At the ML-r²SCAN+U level, WBiPb2O6 (space group P3m1, no. 156) shows an estimated band gap of 0.1 eV.

According to ML-r²SCAN, Ba8GeSbTeS (space group C2/c, no. 15) has a plasma frequency of 1.0 eV.

According to ML-r²SCAN, AuPdNiTi (space group I-4m2, no. 119) has a plasma frequency of 4.1 eV.

According to an ML model of a learned potential, Sc2O3-SiO2-Y2O3 glass (40.5 mol% Sc2O3 and 18.3 mol% Y2O3, balance SiO2) has a dens. of 3.8 g/cm3.

At the ML model of a dielectric-dependent hybrid with spin–orbit coupling level, the Ba0.5Pb0.5Hf0.75Sn0.25O3–YInO3 heterointerface (substrate: Ba0.5Sr0.5HfO3(001)) (remark: this method failed a lab check) shows a conduction-band edge of the second layer above that of the first layer of 0.0 eV.

At the ML-r²SCAN level, (Be,V)O_x-inserted amorphous SiO2/HfO2 (inserted cations: 50% Be, 50% V) (remark: a learned potential made the glass; this method failed a lab check; the HfO2 is largely crystalline) shows a ΔV_th of -0.01 V.

At the ML-r²SCAN level, the Ba3Al–SiO2 interface (remark: a learned potential made the glass) shows a work of adhesion W_ad for rigid separation of 2.8 J m⁻².

According to ML-r²SCAN+rVV10, CaS(100) with a Ba2NF(10-14) overlayer (remark: this method failed a lab check) has a work of separation W_sep of 0.8 J m⁻².

According to ML-HSE06, Au2RhBi2Ba (space group Imma, no. 74) has an estimated band gap of 0.0 eV.

According to ML-r²SCAN, the (110) surface of In3Se (space group I4/m) has a γ_surf of 0.2 J m⁻².

According to ML-r²SCAN, HoLiSe2 (space group R-3m, no. 166) has a hole eff. mass of 0.7 m_0.

At the ML-r²SCAN+U level, BiCoO5Nb (space group P-1, no. 2) (300 K) shows an isotopically pure κ_ph of 2.7 W m-1 K-1.